Machine-learning estimates, not calculations

Compound	Symmetry	Case	Functional	Migration barrier [eV]
ZnTe	F$\bar{4}$3m, #216	diffusion of Te-site Se via Te vacancies, zinc-blende, q = +2	ML-predicted DFT (r2SCAN)	1.54
BN	P6$_{3}$/mmc, #194	interstitial Cr (Cr$_{\mathrm{i}}$) diffusion, hexagonal, q = +1	ML-hybrid DFT (HSE06)	0.36
AlN	P6$_{3}$mc, #186	interstitial Ge (Ge$_{\mathrm{i}}$) diffusion, wurtzite, q = +2	surrogate DFT (r2SCAN)	1.13
HfSiO4	I41/amd	Mo migration by the interstitial mechanism, zircon-type, charge 0	estimated hybrid DFT (HSE06)	1.06
SiC	P63mc	Ca migration by the interstitial mechanism, 4H, charge +2	ML-DFT (r2SCAN)	2.33
MgO	Fm$\bar{3}$m, #225	diffusion of O-site Br via O vacancies, rock-salt, q = +3	estimated DFT (r2SCAN)	2.69
SiO$_{2}$	P3$_{2}$21, #154	interstitial H (H$_{\mathrm{i}}$) diffusion, α-quartz, q = -1	surrogate hybrid DFT (HSE06)	0.76
GeO$_{2}$	P4$_{2}$/mnm, #136	interstitial N (N$_{\mathrm{i}}$) diffusion, rutile, q = +3	estimated DFT (r2SCAN)	1.19
ZrO$_{2}$	P4$_{2}$/nmc, #137	diffusion of O-site C via O vacancies, tetragonal, q = 0	estimated DFT (r2SCAN)	1.44
SnO$_{2}$	P4$_{2}$/mnm, #136	interstitial Ga (Ga$_{\mathrm{i}}$) diffusion, rutile, q = +1	ML-estimated hybrid DFT (HSE06)	0.67
BeO	P6$_{3}$mc, #186	diffusion of Be-site Ti via Be vacancies, wurtzite, q = 0	estimated DFT (r2SCAN)	2.36
ZnSe	F-43m	Lu migration by the interstitial mechanism, zinc-blende, charge +3	surrogate DFT (r2SCAN)	1.34